Rough figures, taken from calculations and perturbed at random

At the approximate HSE06 level, interstitial vanadium diffusion in anatase TiO₂ (charge state +5) shows a migration barrier (in all three dimensions) of 1.79 eV.

At the approximate HSE06 level, diffusing Ni interstitials [+2] in BN (zinc-blende, unpaired electrons: 2) shows a migration energy (in all three dimensions) of 1.57 eV.